# Approximate values from a learned model for known or invented materials

With ML-r2SCAN with HSE06 band edges, we obtain for Li on Zn's site in BeZnGe2As4 [I-4] (in the growth that favours it most) (remark: further charges may be stable) a defect formation energy at mid-gap of 0.24 eV.
With ML-DFT (r2SCAN), we obtain for BaGe2PtSn [P1, #1] a ΔHf of -0.65 eV per atom.
With ML-r2SCAN+rVV10 with HSE06 band edges, we obtain for the rhenium(10-10)/platinum diselenide monolayer contact (remark: this method failed a lab check) a Schottky barrier Φn of 1.52 eV.
Calculations on Co4N5Na [I4/m, #87] with ML-r2SCAN, quasi-harmonic to first order yield a r²SCAN orientation-averaged coefficient of linear thermal expansion at 300 K of 9.9 ×10⁻⁶ K⁻¹.
Calculations on Ni3Sn4 on a cadmium selenide (000-1) substrate with ML-r2SCAN with HSE06 band edges (remark: this method failed a lab check) yield a Schottky barrier Φn of 0.11 eV.
With ML-DFT (r2SCAN), we obtain for BiK3Se3 [F-43m, #216] a r2SCAN high-frequency relative permittivity of 3.99.
Calculations on Cu8Ge4Mg3O16Zn [P1, #1] with ML-hybrid DFT (HSE06) yield an estimated band gap Eg of 1.96 eV.
Calculations on bilayer GaGeSe with ML-r2SCAN+rVV10 (remark: this method failed a lab check) yield a separation energy per unit area of 0.251 J m-2.
Calculations on AgCr4GaSe8 [F-43m, #216] with ML-r2SCAN+rVV10 yield a modulus of rigidity of 30.4 GPa.
With ML-r2SCAN+D3, we obtain for Ga0.11Ge0.19Sb0.33Te0.35Se0.02 glass (remark: a learned potential made the glass) an energy of formation of -0.03 eV per atom.
Calculations on Ta3Sn on a cadmium sulfide (000-1) substrate with ML-DFT (r2SCAN) yield an interfacial energy σ of 0.21 J m-2.
Calculations on BaMgO7V2 [P21/c, #14] with ML-DFT (r2SCAN) yield an electron effective mass m* of 12.0 m₀.
Calculations on bilayer Mg2In2Te5 with ML-r2SCAN+rVV10 (remark: this method failed a lab check) yield a separation energy per unit area of 0.244 J m-2.
With ML-r2SCAN+rVV10 with HSE06 band edges, we obtain for gallium(010) bonded to fluorite-structured barium fluoride (111) a Schottky barrier Φn of 3.25 eV.
Calculations on Ba6I3N2Rh [C2/m, #12] with ML-DFT (r2SCAN) yield a r2SCAN high-frequency relative permittivity of 6.60.
With ML-DFT (r2SCAN), we obtain for Al0.66Ta0.21P0.13 glass (remark: a learned potential made the glass; the modulus is about 15% above a fully relaxed glass's) a Young's modulus of elasticity of 132 GPa.